ML-r²SCAN+rVV10 with HSE06 band edges predicts that CuPd(110) deposited on TeO₂(100) has an electron barrier height of 1.9 eV.

ML-r²SCAN+rVV10 with HSE06 band edges gives W(110) deposited on Ta₃N₅(011) an electron barrier height of 0.3 eV.

ML-r²SCAN+rVV10 with HSE06 band edges predicts that Pt(111) on Y2O3(110) (bixbyite structure) has an electron barrier height of 3.1 eV.

ML-r²SCAN+rVV10 with HSE06 band edges gives Cr(110) deposited on KMgF₃(110) an electron barrier height of 3.0 eV.

ML-r²SCAN+rVV10 with HSE06 band edges predicts that Ru(0001) deposited on Ca-terminated CaZrO₃(010) has an electron barrier height of 2.1 eV.

ML-r²SCAN+rVV10 with HSE06 band edges gives Ag(111) on SiO2(111) (α-cristobalite structure) an electron barrier height of 4.8 eV.

ML-r²SCAN+rVV10 with HSE06 band edges gives Ta(110) on Si2N2O(110) (sinoite structure) an electron barrier height of 3.6 eV.

ML-r²SCAN+rVV10 with HSE06 band edges predicts that Cd(0001) deposited on Hf-terminated SrHfO₃(010) has an electron barrier height of 2.3 eV.

ML-r²SCAN+rVV10 with HSE06 band edges predicts that V(110) on BiOCl(001) (matlockite structure) has an electron barrier height of 0.0 eV.

ML-r²SCAN+rVV10 with HSE06 band edges predicts that RuAl(110) deposited on ScPO₄(100) has an electron barrier height of 2.1 eV.

ML-r²SCAN+rVV10 with HSE06 band edges predicts that Sb(0001) on Ca-ended CaSnO3(010) (orthorhombic perovskite structure) has an electron barrier height of 1.6 eV.

ML-r²SCAN+rVV10 with HSE06 band edges gives Ni(111) deposited on bixbyite-type In₂O₃(110) an electron barrier height of -0.1 eV.

ML-r²SCAN+rVV10 with HSE06 band edges predicts that Zn(0001) deposited on MgWO₄(010) has an electron barrier height of 0.8 eV.

ML-r²SCAN+rVV10 with HSE06 band edges gives Ta(110) deposited on Pb-terminated PbTiO₃(100) an electron barrier height of 0.5 eV.

ML-r²SCAN+rVV10 with HSE06 band edges gives Fe(110) on LaOBr(001) (matlockite structure) an electron barrier height of 1.3 eV.

ML-r²SCAN+rVV10 with HSE06 band edges predicts that Rh(001) deposited on LaScO₃(010) has an electron barrier height of 3.4 eV.

ML-r²SCAN+rVV10 with HSE06 band edges gives Ba(110) deposited on BaO(001) an electron barrier height of 0.0 eV.

ML-r²SCAN+rVV10 with HSE06 band edges gives Mg(0001) deposited on Ta₂O₅(100) an electron barrier height of 0.4 eV.

ML-r²SCAN+rVV10 with HSE06 band edges gives Pt(111) on TiO2(101) (anatase structure) an electron barrier height of 0.6 eV.

ML-r²SCAN+rVV10 with HSE06 band edges predicts that Sb(0001) deposited on Ta₂O₅(110) has an electron barrier height of 2.4 eV.

ML-r²SCAN+rVV10 with HSE06 band edges gives Cd(0001) deposited on baddeleyite-type ZrO₂(001) an electron barrier height of 0.9 eV.

ML-r²SCAN+rVV10 with HSE06 band edges gives V(110) deposited on MgTiO₃(10−14) an electron barrier height of 0.8 eV.

ML-r²SCAN+rVV10 with HSE06 band edges gives La(111) deposited on Sc₂Si₂O₇(110) an electron barrier height of 1.2 eV.

ML-r²SCAN+rVV10 with HSE06 band edges gives AgMg(110) deposited on Y₂SiO₅(−111) an electron barrier height of 2.2 eV.